Task: estimate the ML-r²SCAN+rVV10 result for K2SbF8 (C2/m).
Answer: bulk modulus under hydrostatic loading 17 GPa

Task: estimate the ML-r²SCAN result for Al3 Pd1 Ru2 (#65).
Answer: bulk modulus under hydrostatic loading 206 GPa

Task: estimate the ML-r²SCAN result for Cd1 Pd1 (#221).
Answer: bulk modulus under hydrostatic loading 130 GPa

Task: estimate the ML-r²SCAN result for Ga1 Mg2 N4 Ta1 (#31).
Answer: bulk modulus under hydrostatic loading 148 GPa